These calculated values have been blurred a little, so none is exact.

For a system consisting of Rh-vacancy-assisted migration of Rh-site Al in fcc rhodium, the approximate r²SCAN maximum saddle-point energy of jumps in which the solute moves is 0.61 eV.
Approximate HSE predicts the bulk-to-interface segregation energy ΔE_seg (Si0.5Ge0.5 bulk reference) for substitutional Sb on Ge or Si sites at the Si0.5Ge0.5/Si(110) interface (1.19×10¹⁴/cm²) (remark: the alloy is an ordered stand-in) to be about 0.0 eV.
Estimated free energy of solute segregation to grain boundaries for zirconium in ruthenium at 850 K (approximate r²SCAN): about -0.8 eV.
With the approximate r²SCAN functional, the complex binding energy (energy released on pairing) for Si_Hf^2- + Ta_Hf^4- ⇌ (Si_Hf-Ta_Hf)^6- for a Si–Ta defect pair (Si_Hf–Ta_Hf) in orthorhombic HfO2 (hafnium oxide) (Pca2_1, No. 29) (remark: some electrons of Si_Hf–Ta_Hf(-6) may be the host's own; Si_Hf–Ta_Hf(-6) may not be converged; the host may rearrange around Si_Hf–Ta_Hf(-6); some electrons of Ta_Hf(-4) may be the host's own) works out to -0.89 eV.
The approximate r²SCAN+rVV10 with HSE06 band edges functional places the conduction band offset of CH with respect to CaFI for 1L-CH/1L-CaFI at about 0.90 eV.
Going by approximate r²SCAN, the (2+/+) thermodynamic transition level above the valence band edge for a W–F defect pair (W_In–F_i) in monoclinic InGaZnO4 (IGZO) (P2/m, No. 10, ordered alloy) should be about 1.5 eV.
When 1L-CdPSe3/1L-GeSe is treated with approximate r²SCAN+rVV10 with HSE06 band edges, the conduction band offset of CdPSe3 with respect to GeSe is -0.49 eV.
In this work, the Schottky barrier height for electrons for P63/mmc C(0001) on F-43m SiC(110) (remark: this method failed a lab check: a barrier's change between two metals on one substrate) at the approximate r²SCAN+rVV10 with HSE06 band edges level is 0.4 eV.
The Schottky barrier height for holes for the TaN(100)–arsenene monolayer interface (remark: this method failed a lab check: a barrier's change between two contacts, against spectra), according to approximate r²SCAN+rVV10 with HSE06 band edges, is about 2.18 eV.
Density functional theory with approximate r²SCAN+rVV10 with HSE06 band edges puts the conduction band offset of Sr2NI with respect to AgAlS2 for R-3m Sr2NI(10-11) on I-42d AgAlS2(110) at about 1.5 eV.
